Surrogate-model predictions

crystal, functional, remark, interface separation energy [J/m^2]
SnO2-terminated cubic perovskite-type BaSnO3(001)–Cd(0001) interface, estimated r2SCAN+rVV10, this method failed a lab check: a work of adhesion's change between two substrates, 1.03